formula  symmetry  system  method  remark  defect formation energy at mid-gap under the most favorable growth conditions [eV]
N6S5  C2/c  interstitial Li  an ML model of the study of a defect (r²SCAN+rVV10, against HSE06's band edges)  further charges may be stable  0.25
kesterite SnBeCu2Se4  -  Ni_i  an ML model of the study of a defect (r²SCAN, against HSE06's band edges)  further charges may be stable  1.65